Task: estimate the ML-r2SCAN result for LaNiCu2 (space group Cmcm, No. 63).
Answer: resistivity at 300 K 30.9 μΩ cm

Q: What does ML-r2SCAN give for Al5AsB8 (space group P-6m2, No. 187)?
A: The resistivity at 300 K is 8.2 μΩ cm.

Q: What does ML-r2SCAN give for TiNbAl (space group P63/mmc)?
A: The resistivity at 300 K is 27.5 μΩ cm.

Task: estimate the ML-PBEsol result for LaHf8Si2Ni2Sn2 (space group Cmmm, No. 65).
Answer: resistivity at 300 K 94 μΩ cm

Task: estimate the ML-r2SCAN result for LaAlV3Zn2GeB7 (space group R-3m, No. 166).
Answer: resistivity at 300 K 26.2 μΩ cm

Task: estimate the ML-r2SCAN result for Dy7Mg7Zn3Pd7Pt7W4 (space group F-43m, No. 216).
Answer: resistivity at 300 K 104 μΩ cm

Q: What does ML-r2SCAN give for YNi2Te2 (space group I4/mmm, No. 139)?
A: The resistivity at 300 K is 53 μΩ cm.

Q: What does ML-PBEsol give for Mn3PtN (space group Pm-3m, No. 221)?
A: The resistivity at 300 K is 66 μΩ cm.